crystal & space group & case & method & remark & result \\
\hline
Mn2ScTaO6 & P21/c & (012) surface, from the bulk band edges & ML-HSE & - & ionization potential 6.65 eV \\
rhombohedral ZnCoO$_{2}$ (10-14) surface & R-3m, #166 & from the bulk band edges & ML-HSE & - & ionization potential 5.19 eV \\
hexagonal Nb$_{2}$GaC & P6$_{3}$/mmc, #194 & $\mathrm{v_{Nb}}$[0] center, Nb-rich limit & ML-r²SCAN & - & formation energy 3.49 eV \\
amorphous Hf67Zn33 oxide & - & - & ML-r2SCAN+rVV10 & a learned potential made the glass & Young's modulus 132 GPa \\
orthorhombic La$_{5}$Bi$_{3}$O$_{12}$ & P2$_{1}$2$_{1}$2$_{1}$, #19 & - & ML-r2SCAN+U and PBEsol+U & - & static dielectric constant 21.3 \\
triclinic N$_{14}$F$_{16}$ & P-1, #2 & - & ML-r2SCAN+rVV10 & - & electron effective mass 17.4 m_e \\
orthorhombic LaCuMg$_{2}$S$_{4}$ & Cmcm, #63 & - & ML-optB86b-vdW & - & formation energy -1.52 eV/atom \\
orthorhombic Ag$_{2}$CuPSe$_{4}$ (230) surface & Pmn2$_{1}$, #31 & - & an ML model of the study of adsorption in HSE06+D4 (starting from r2SCAN's structures) & - & adsorption energy of H by HSE06+D4 0.46 eV \\